These calculated values have been blurred a little, so none is exact

Formula & Space group & System & Theory & Remark & Result \\
\hline
β-Ga2O3 & - & Be occupying one Ga site adjacent to In at a site normally held by Ga & approximate HSE06 & - & +1/0 level, VBM-referenced 0.51 eV \\
SiC & - & He on interstitial sites in charge state 0, 3C & approximate HSE06 & - & hopping barrier for long-range diffusion (in all three dimensions) 2.23 eV \\
hexagonal GaN & - & complex of substitutional arsenic on the nitrogen sublattice and a C_Ga substitution & approximate HSE06 & As_N–C_Ga(+5) may not be converged; As_N–C_Ga can rearrange into a lower defect & fixed-charge binding energy (q = +5) 2.38 eV \\
monoclinic ZrO2 & - & H interstitial next to a single N atom replacing O & approximate HSE06 & - & energy of the +2/0 transition above the valence band top 1.73 eV \\
HfZrO4 & Pc & C_O-Sr_Hf complex, an ordered alloy & approximate HSE06 & - & energy gain upon C_O(0) + Sr_Hf(-2) → C_O–Sr_Hf(-2) 0.5 eV \\
monoclinic HfO2 & P21/c & Si occupying one Hf site next to an extra H atom between lattice sites & approximate HSE06 & - & stabilization energy of the pair in Si_Hf(0) + H_i(-1) → Si_Hf–H_i(-1) 1.69 eV \\
bixbyite In2O3 & Ia-3 & complex of W in place of one In atom and an extra, interstitial H atom & approximate HSE06 & - & binding energy for all-neutral constituents -0.12 eV \\
diamond cubic Si & Fd-3m & Ga on Si's site next to interstitial H & approximate HSE06 & - & complex binding energy with E_F at mid-gap 1.42 eV \\
α-Al2O3 & - & nearest-neighbour configuration of a single La atom replacing Al and a vacancy on the O sublattice & approximate HSE06 & - & ε(+1/0) − E_V 4.55 eV \\
w-AlN & - & vacancy of Al next to interstitial H & approximate HSE06 & v_Al can rearrange into a lower defect & binding energy associated with v_Al(-3) + H_i(+1) → v_Al–H_i(-2) 4.95 eV \\
zinc-blende GaAs & - & nearest-neighbour pair of substitutional Be on the Ga site and a single O atom replacing As & approximate HSE06 & - & binding energy (Fermi level at the valence band's top) 0.42 eV \\
α-quartz SiO2 & - & Mg atom occupying a Si site beside a C_Si substitution & approximate HSE06 & C_Si–Mg_Si can rearrange into a lower defect & position of the 0/-1 level above the VBM 2.54 eV \\